Surrogate-model predictions

formula; theory; remark; work of separation [J/m²]
R-3m RbHoS2(10-14)/F-43m InAs(110); estimated r²SCAN+rVV10; -; 0.47
Fddd TiGe2(010)/C2/m ZnV2O6(10-1); estimated r²SCAN+rVV10; this method failed a lab check: work of separation; 1.13
Pm-3m Ti3AlC(100) on P-6m2 MoP(0001); estimated r²SCAN+rVV10; -; 5.1
Fm-3m Pb(100)/Fm-3m NaBr(100); estimated r²SCAN+rVV10; this method failed a lab check: work of separation; 0.27
Im-3m W(110) on Pnma PdSi(011); estimated r²SCAN+rVV10; -; 3.76
P4/mbm Mo3B2(201)/P-6m2 WN(10-10); estimated r²SCAN+rVV10; -; 2.57
I4/mmm TaNi2(001)/Fddd TiSi2(010); estimated r²SCAN+rVV10; -; 4.2
Pm-3m YZn(110)/Fm-3m SrF2(111); estimated r²SCAN+rVV10; this method failed a lab check: work of separation; 0.83
I4/mcm CuAl2(110) on P212121 BaGeO3(001); estimated r²SCAN+rVV10; this method failed a lab check: work of separation; 1.04
Cmcm ZrSi2(010)/P6222 NbGe2(10-11); estimated r²SCAN+rVV10; -; 3.09
I4/mcm W2B(211)/I-42d CuGaTe2(103); estimated r²SCAN+rVV10; this method failed a lab check: work of separation; 2.26
F-43m SiGe(110)/Pmmm KAuO2(010); estimated r²SCAN+rVV10; -; 0.35
Cmcm La3TaO7(100)/R-3c LaAlO3(01-12); estimated r²SCAN+rVV10; -; 2.86
P63/mmc Ti2AlN(0001)/Fm-3m Fe3Si(111); estimated r²SCAN+rVV10; -; 4.2
Pm-3m LuPd(100)/Fm-3m Na2O(111); estimated r²SCAN+rVV10; this method failed a lab check: work of separation; 1.14
P63mc CuI(11-20)/F-43m ErAuSn(110); estimated r²SCAN+rVV10; -; 1.07
Fe(110) on top of CaTiO3(100); estimated r²SCAN+rVV10; this method failed a lab check: a work of adhesion's change between two substrates; 1.61
Pm-3m NdCd(100)/P63/mmc Os(0001); estimated r²SCAN+rVV10; -; 3.65
P4/mmm MnIr(110)/Pm-3m TiTc(110); estimated r²SCAN+rVV10; -; 4.91
Cmc21 Rb2Se3(110)/I41/a SrMoO4(101); estimated r²SCAN+rVV10; -; 0.47
I4/mmm TaNi2(001) on I-4 BAsO4(100); estimated r²SCAN+rVV10; this method failed a lab check: work of separation; 0.87
I4/mmm In(101)/Pm-3m Po(100); estimated r²SCAN+rVV10; -; 0.75
I4/mmm WSi2(101)/R-3c CaCO3(21-34); estimated r²SCAN+rVV10; this method failed a lab check: work of separation; 0.81
Cmcm ScGe(010)/Pm-3m VRh3(111); estimated r²SCAN+rVV10; -; 3.35
Mo(110) on VB(111) (CrB structure); estimated r²SCAN+rVV10; this method has passed no lab check, and failed one on pairs that react; 5.2
Pm-3m LaZn(110)/Fm-3m CeO2(110); estimated r²SCAN+rVV10; this method failed a lab check: work of separation; 2.81
P63/mcm Zr5Si3(10-10) on Pnma NdGaO3(001); estimated r²SCAN+rVV10; this method failed a lab check: work of separation; 3.12
C2/c SrGeO3(10-1)/I-42d SiO2(110); estimated r²SCAN+rVV10; -; 1.85
P-3m1 SiTe2(10-10)/P63/mmc Co(0001); estimated r²SCAN+rVV10; -; 2.08
C2/m MgV2O6(10-1)/Fm-3m SrO(100); estimated r²SCAN+rVV10; -; 0.77
P21212 Pd7Se4(110) on P63/mmc Nb2AlC(0001); estimated r²SCAN+rVV10; -; 4.22
P-6m2 LiPd(0001)/Pnma SnSe(100); estimated r²SCAN+rVV10; this method failed a lab check: work of separation; 1.29